| Formula | Symmetry | System | Method | Surface energy γ [J m⁻²] |
|---|---|---|---|---|
| La<sub>8</sub>RhPt<sub>2</sub> | C2/m | (40-1) face | ML-DFT (r2SCAN) | 0.75 |
| Zr<sub>6</sub>Ge<sub>2</sub>O | P4/mnc | (110) face | ML-DFT (r2SCAN) | 1.74 |